# A fitted model's guesses for materials that may not exist (not calculations)

When amorphous SrO–TiO2 (59 mol% SrO, 41 mol% TiO2) is calculated with ML-r²SCAN+rVV10 (remark: a learned potential made the glass), the elastic modulus (E) is 66 GPa.